Surrogate-model predictions

Q: What does ML-predicted r2SCAN+rVV10 give for a film of anti-ThCr2Si2-type La2BiO2(103) on γ-AgI(110) (remark: this method failed a lab check: work of separation)?
A: The work of separation is 0.6 J/m².